tetragonal Zn3RhCa2Ge4 (P-4m2) / ML-r²SCAN / small-sphere absorption in water over the 400–700 nm range: 19 μm²/μm³
Hg2SnGeAs4 (I-4) / ML-r²SCAN+rVV10 / single-crystal elastic constant C44: 37 GPa
tetragonal Au3SrSi (I4mm) / ML-r²SCAN / single-crystal elastic constant C66: 15 GPa
tetragonal Be4CsAs3 (P4/mmm) / ML-r²SCAN / electron mass m* in the basal (ab) plane: 0.26 m0